Values estimated by a neural network for real and hypothetical materials (not first-principles results).

Within ML-r2SCAN+rVV10 with HSE06 band edges, 1L SnO in contact with NbN(100) (remark: this method failed a lab check) is found to have an electron injection barrier of 1.36 eV.
Within ML-DFT-r2SCAN, Li₃Mg₂US₆ (I4mm, tetragonal) is found to have a rigidity modulus of 34.9 GPa.
The Ni_Ag + Ag_Ni antisite pair in AgNiF₃ (Cmcm, orthorhombic) (charge: 0) was studied in ML-r2SCAN+U, where its ΔE for site exchange of a nearby atom pair equals 1.56 eV.
Within ML-DFT-r2SCAN, the (001) surface of AlTlSeSO8 (P-1) is found to have a surface energy γ of 0.23 J m⁻².
Sc-doped Cu at 800 K was studied in ML-DFT-r2SCAN, where its free energy change per solute atom on segregation from the bulk to grain boundaries equals -0.79 eV.
Within ML-DFT-r2SCAN, Ga in Ag at 550 K is found to have a free energy change per solute atom on segregation from the bulk to grain boundaries of -0.19 eV.
Hf in Ru at 700 K was studied in ML-DFT-r2SCAN, where its free energy change per solute atom on segregation from the bulk to grain boundaries equals -0.46 eV.
Sc₃MoO₆ (P2₁/c, monoclinic) was studied in ML-r2SCAN+U, where its incompressibility equals 190 GPa.
Vanadium at the Ga position in InGaAs₂ (R3m, rhombohedral) (in the growth that favours it most) was studied in ML-r2SCAN+rVV10 with HSE06 band edges (remark: further charges may be stable), where its formation energy (EF = Eg/2) equals 1.08 eV.
Within ML-r2SCAN+rVV10, FeCo₂Ni₂P₅ (101) (Fmmm, orthorhombic) is found to have a workfunction of 5.18 eV.
Within ML-DFT-r2SCAN, a-ZrO₂ with a crystalline Hf₃MoC₄ overlayer (remark: a learned potential made the glass; this method failed a lab check) is found to have a gate electrode EWF of 4.01 eV.
a tetragonal LaCuOS(001)/orthorhombic Sr₂Si(010) junction, lattice match 3 was studied in ML-r2SCAN+rVV10 with HSE06 band edges, where its band offset VBM(film) − VBM(substrate) equals -1.26 eV.
amorphous P/Sc-doped Al₂O₃ (13 cation % P and 9 cation % Sc) was studied in ML-r2SCAN+rVV10 (remark: a learned potential made the glass), where its Young's modulus E equals 133 GPa.
Si(110) with an AuPb₂ overlayer, with Au segregated at the interface was studied in ML-DFT-r2SCAN, where its interfacial energy equals 0.74 J m⁻².
Fm-3m ZrN(100) on R-3c NdAlO3(01-12), fit 2 was studied in ML-r2SCAN+rVV10 with HSE06 band edges (remark: this method failed a lab check; 4f levels left out), where its electron injection barrier equals 1.80 eV.
Within ML-DFT-r2SCAN, Np₃O₈ (Pm, monoclinic) is found to have a static relative permittivity of 19.0.